Estimated by a model fitted to DFT

formula; symmetry; case; theory; remark; result
cubic Sc2O3; -; complex of N replacing an O atom and substitutional Ti on the Sc sublattice; ML-estimated HSE06; shallow levels aren't counted; +4/+3 transition level relative to the CBM (downward) 4.68 eV
Si-I; -; nearest-neighbour pair of the Li interstitial and a single Pd atom replacing Si; ML-HSE06; shallow levels aren't counted; transition level above valence band (+1/0) 0.49 eV
InP; F-43m; C migration by the interstitial mechanism, zinc-blende, charge -2; estimated r2SCAN; -; hopping barrier for long-range diffusion 1.25 eV
baddeleyite-type HfO2; -; Be occupying one Hf site immediately neighbouring a single F atom replacing O; estimated HSE06; shallow levels aren't counted; (+2/+1) level measured from the valence band maximum 0.44 eV
InGaZnO4; P2/m; nearest-neighbour pair of the Sn-on-In substitution and the Si_Zn substitutional defect, an ordered alloy; estimated HSE06; -; energy gain upon Si_Zn(+2) + Sn_In(+1) → Si_Zn–Sn_In(+3) -0.65 eV
Cu2O; -; Ta_i, q = +2, cuprite; surrogate r2SCAN; -; migration energy 0.83 eV
quartz-type GeO2; -; C atom occupying an O site next to Ga substituting for Ge; estimated HSE06; shallow levels aren't counted; location of ε(-1/-2) above the valence band edge 5.15 eV
diamond-cubic Ge; Fd-3m; N_i interstitial beside a Pd atom occupying a Ge site; surrogate HSE06; shallow levels aren't counted; +1/0 charge-state transition energy above the VBM 0.12 eV
SiC; -; Cl_C bound to a nearest-neighbour C vacancy in charge state +1, 3C; surrogate r2SCAN; -; long-range migration barrier 4.4 eV
zinc-blende SiGe; F-43m; B on Ge's site next to Be on Ge's site, an ordered alloy; ML-predicted HSE06; -; binding energy (positive if they attract) (Fermi level at the valence band's top) -0.7 eV
HfZrO4; Pc; complex of the F-on-O substitution and the Li-on-Hf substitution at nearest-neighbour separation, an ordered alloy; surrogate HSE06; shallow levels aren't counted; transition level above valence band (+1/0) 0.97 eV
wurtzite AlN; -; Li on Al's site next to Mo on Al's site; surrogate HSE06; shallow levels aren't counted; position of the 0/-1 level above the VBM 2.92 eV
rhombohedral lithium tantalate; R3c, #161; interstitial vanadium diffusion, charge state +5; surrogate DFT (r2SCAN); -; migration barrier 3.1 eV
hexagonal La2O3; P-3m1; Mg replacing a La atom next to interstitial Cu; ML-estimated HSE06; shallow levels aren't counted; ε(+1/0) above the valence band maximum 2.28 eV
h-BN; P63/mmc; Li in place of one B atom beside substitutional Al on the B sublattice; ML-estimated HSE06; shallow levels aren't counted; transition level below conduction band (0/-1) 3.28 eV
In0.5Ga0.5As, with In and Ga in alternate (001) planes (the real alloy is mostly random); -; complex of a Ca atom occupying an In site and Na in place of one Ga atom; ML-HSE06; -; pair binding energy for a Fermi level at mid-gap -0.24 eV
monoclinic Ga2O3; -; nearest-neighbor pair of Ta substituting for Ga and an As_O substitution; ML-estimated HSE06; shallow levels aren't counted; +3/+1 level relative to the VBM 1.62 eV
fluorite CaF2; -; La_Ca-Mo_Ca complex; ML-predicted HSE06; -; energy gain upon La_Ca(+1) + Mo_Ca(0) → La_Ca–Mo_Ca(+1) 0.21 eV
diamond; -; Ga on C's site next to a vacancy of C; surrogate HSE06; -; binding energy for all-neutral constituents 7.66 eV
rutile SnO2; -; C_Sn-N_O pair; ML-predicted HSE06; shallow levels aren't counted; +2/0 charge-state transition energy above the VBM 1.54 eV
cubic Y2O3; -; first-neighbour pair formed by the N_O substitutional defect and the Sn_Y substitutional defect; surrogate HSE06; shallow levels aren't counted; ε(+4/+3) above the valence band maximum 0.97 eV
GaAs; -; P_int^0, zinc-blende; ML-r2SCAN; -; hopping barrier for long-range diffusion 0.7 eV
sinoite (Si2N2O); -; single N vacancy adjacent to N at a site normally held by O; ML-predicted HSE06; shallow levels aren't counted; +2/+1 ionization level above the VBM 1 eV
wurtzite ZnO; -; nearest-neighbour configuration of As at a site normally held by O and interstitial Cu; ML-predicted HSE06; -; binding energy of the pair in charge state +3 -0.19 eV
zircon, ZrSiO4; -; La on Zr's site next to Sc on Zr's site; ML-HSE06; -; pair binding energy for a Fermi level at mid-gap -0.24 eV
wurtzite GaN; -; F_N-Nb_Ga pair; ML-estimated HSE06; -; binding energy (positive if they attract) (Fermi level at mid-gap) -1.09 eV
alpha-BeO; -; nearest-neighbour pair of a single Ta atom replacing Be and substitutional C on the Be site; ML-estimated HSE06; -; energy lowering upon pairing, C_Be(+2) + Ta_Be(+1) → C_Be–Ta_Be(+3) -0.58 eV
bulk 2H-WS2; -; interstitial Ni beside Fe in place of one W atom; ML-HSE06; shallow levels aren't counted; +1/-1 thermodynamic level (from VBM) 0.38 eV
SnO; P4/nmm; arsenic migration by the interstitial mechanism, tetragonal, charge +3; ML-HSE06; -; diffusion barrier 1.27 eV
2H-WSe2; P63/mmc; P_Se-Ti_W pair; surrogate HSE06; -; stabilization energy of the pair in P_Se(-1) + Ti_W(0) → P_Se–Ti_W(-1) 0.06 eV
rhombohedral LaAlO3; -; F_i interstitial beside S on the O site; surrogate HSE06; shallow levels aren't counted; transition level above valence band (+3/+1) 1.37 eV
rock-salt MgO; -; Ca_Mg substitution paired with zirconium substituting for magnesium; ML-predicted HSE06; -; binding energy (positive if they attract) (between neutral defects) 0.18 eV